Predictions of a model fitted to DFT for known or invented materials (not simulated directly)

Crystal & Space group & Method & Remark & Result \\
\hline
Ca$_3$Nb$_2$O$_8$ & P2$_1$2$_1$2$_1$ & ML-r²SCAN & - & r2SCAN electronic dielectric constant 3.8 \\
ZrNbAlC & P-3m1 & ML-r²SCAN & - & shear modulus G 111 GPa \\
Ge$_{38}$Te$_{23}$Se$_{39}$ glass (at.%) & - & ML-r²SCAN & a learned potential made the glass & zero-frequency dielectric constant 16 \\
amorphous Ti23Ag77 & - & ML-r2SCAN+rVV10 & a learned potential made the glass & Young modulus 66 GPa \\
La$_2$MgGa$_7$ & P-4m2 & ML-r²SCAN & - & bulk modulus K 69 GPa \\
amorphous In47Ga24Si18Sn11 oxide & - & ML-r2SCAN+rVV10 & a learned potential made the glass & density 5.7 g/cm3 \\
P63mc CdSe(10-10) on F-43m AlP(110) & - & ML-r2SCAN+rVV10 & this method failed a lab check & work of separation per unit area 0.6 J/m2 \\
YCu$_3$Ga$_2$Sc$_2$O$_{12}$ & Pn-3 & ML-r²SCAN & - & r2SCAN electronic dielectric constant 8 \\